Rough figures, taken from calculations and perturbed at random.

Next is P4/mmm MnPt(001) on Pm-3m Mg3NF3(100) (remark: this method failed a lab check: work of separation), where approximate r2SCAN+rVV10 puts the ideal work of separation at about 2.17 J/m^2.
[approximate r2SCAN+rVV10] The ideal work of separation for a film of ZrSe$_{2}$(0001) on Bi$_{2}$O$_{2}$S(110) is 0.5 J/m^2.
As for a film of PdSb$_{2}$(100) on TeO$_{2}$(101) (remark: this method failed a lab check: work of separation), the ideal work of separation with approximate r2SCAN+rVV10 comes out at about 0.04 J/m^2.
The approximate r2SCAN+rVV10 ideal work of separation for a film of Si(111) on BAs(110) is 2.5 J/m^2.
Method: approximate r2SCAN+rVV10; property: ideal work of separation; structure: a film of TiSi(001) on Rh(100); value: about 4.59 J/m^2.
In this work, the ideal work of separation for the Pt$_{3}$Sn(111)–Si$_{2}$N$_{2}$O(010) interface (remark: this method failed its lab check) at the approximate r2SCAN+rVV10 level is about 2.2 J/m^2.
